Machine-learning estimates, not calculations

Within ML-estimated HSE06 hybrid DFT, Si on In's site next to interstitial C in bixbyite In2O3 [Ia-3] is found to have a binding energy (positive if they attract) (Si_In(+1) + C_i(0) → Si_In–C_i(+1)) of 1.61 eV.

The As<sub>Hf</sub>-Nb<sub>Hf</sub> associate in monoclinic HfO<sub>2</sub> was studied in ML-HSE06 hybrid DFT, where its binding energy (positive if they attract) (As_Hf(-1) + Nb_Hf(0) → As_Hf–Nb_Hf(-1)) equals 0.14 eV.

The C<sub>Si</sub>-Mg<sub>Si</sub> associate in beta-Si<sub>3</sub>N<sub>4</sub> [P6<sub>3</sub>/m] was studied in ML-HSE06 hybrid DFT, where its binding energy (positive if they attract) (C_Si(0) + Mg_Si(-1) → C_Si–Mg_Si(-1)) equals 1.2 eV.

Within ML-predicted HSE06 hybrid DFT, the Ag<sub>Ti</sub>-V<sub>O</sub> associate in anatase TiO<sub>2</sub> (remark: shallow levels aren't counted) is found to have a transition level above valence band (+1/-1) of 1.49 eV.

Within estimated HSE06 hybrid DFT, Br incorporated on the As sublattice paired with Sn incorporated on the Ga sublattice in GaAs (remark: shallow levels aren't counted) is found to have a transition level above valence band (+1/-1) of 1.32 eV.

Within ML-predicted HSE06 hybrid DFT, Ge on Mg's site next to Hf on Mg's site in MgO [Fm-3m] (remark: shallow levels aren't counted) is found to have a transition level above valence band (+2/+1) of 4.96 eV.

The N<sub>O</sub>-V<sub>Zr</sub> associate in monoclinic ZrO<sub>2</sub> [P2<sub>1</sub>/c] was studied in ML-estimated HSE06 hybrid DFT, where its binding energy (positive if they attract) (between neutral defects) equals 4.47 eV.

Within ML-predicted HSE06 hybrid DFT, the C<sub>O</sub>-O<sub>i</sub> associate in quartz (SiO<sub>2</sub>) [P3<sub>2</sub>21] (remark: shallow levels aren't counted) is found to have a transition level above valence band (0/-1) of 5.16 eV.